# ML estimates for materials that may not exist (not first-principles results)

Pt3In5 (P4/nmm), pair of Pt_In and In_Pt antisite defects, charge: 0 / ML-r2SCAN meta-GGA / formation energy of a close antisite pair: 1.89 eV
monoclinic BiAlO3 (C2/c, no. 15), paired Bi-on-Al and Al-on-Bi antisites, charge: 0 / ML-r2SCAN meta-GGA / formation energy of a close antisite pair: 3.35 eV
InGdSb2 (Fdd2), Gd and In on each other's sites, charge: 0 / ML-r²SCAN+rVV10 / formation energy of a close antisite pair: 1.70 eV
Cu3NiO(AsO4)2 (P2_1/c), pair of Cu_Ni and Ni_Cu antisite defects, charge: 0 / ML-r²SCAN+U / formation energy of a close antisite pair: 0.58 eV
Bi2MoO6 (Aea2), pair of Bi_Mo and Mo_Bi antisite defects, charge: 0 / ML-r2SCAN meta-GGA / formation energy of a close antisite pair: 2.04 eV
AlSb (F-43m), Sb and Al on each other's sites, charge: 0 / ML-r2SCAN meta-GGA / formation energy of a close antisite pair: 2.66 eV
NbV4MoP4 (Pnma), pair of Mo_Nb and Nb_Mo antisite defects, charge: 0 / ML-r2SCAN meta-GGA / formation energy of a close antisite pair: 0.31 eV
Y3Fe3W2O14 (P42/mmc), W and Y on each other's sites, charge: 0 / ML-r2SCAN meta-GGA / formation energy of a close antisite pair: 2.61 eV